Q: What does ML-r²SCAN give for WPt5 (space group P2/m)?
A: The formation energy is -0.18 eV per atom.

Q: What does ML-HSE give for the (101) surface of MgNi2O3 (space group Immm) (from the bulk band edges)?
A: The ionization energy is 5.69 eV.

Task: estimate the ML-r²SCAN result for glassy 53.3SiO2–44.1SrO–2.6Al2O3 (mol%) (remark: a learned potential made the glass).
Answer: static dielectric constant 8.6

Task: estimate the ML-r²SCAN+rVV10 result for a (312) slab of In3PoSe2 (space group Cmcm).
Answer: work function 4.42 eV